Output of a DFT surrogate for possibly hypothetical materials (not simulated directly):

In₇Zn₁₄Zr₁₅Hf (Pm, monoclinic), (100) facet / ML-r²SCAN / surface energy 1.54 J m⁻²
TiZnAg₂S₄ (Pmn2₁, orthorhombic), (110) facet / ML-r²SCAN+rVV10 / surface energy 0.40 J m⁻²